Output of a DFT surrogate for real and hypothetical materials (not first-principles results):

[ML-r2SCAN+U] SrGeV2O8 [P-1, No. 2]: predicted electronic band gap = 3.30 eV
[ML-r2SCAN+rVV10] Na(110) on LiCl(001) (rock salt structure) (remark: this method failed a lab check): work of separation = 0.19 J m⁻²